Within ML-r²SCAN, LiCo14Ni6 intermetallic (P-3m1) is found to have a lowest plasma frequency ω_p of 5.0 eV.

lanthanum tin germanide (La4Sn2Ge) (P4_2/mnm) was studied in ML-r²SCAN, where its lowest plasma frequency ω_p equals 0.8 eV.

Within ML-r²SCAN, Zr2Ta3Cu4Si3Rh5 (Fmmm) is found to have a lowest plasma frequency ω_p of 2.3 eV.

Within ML-r²SCAN, RbCa4Pd2Pt (P21/m) is found to have a lowest plasma frequency ω_p of 2.2 eV.

Cr3Ni3Pd intermetallic (Cm) was studied in ML-r²SCAN, where its lowest plasma frequency ω_p equals 1.8 eV.

Within ML-r²SCAN, calcium gold silicide (Ca3AuSi2) (Pnma) is found to have a lowest plasma frequency ω_p of 1.0 eV.

Cr5Ni6Pt intermetallic (Immm) was studied in ML-r²SCAN, where its lowest plasma frequency ω_p equals 2.3 eV.

Y6Rh3SeS2 (C2/m) was studied in ML-r²SCAN, where its lowest plasma frequency ω_p equals 2.4 eV.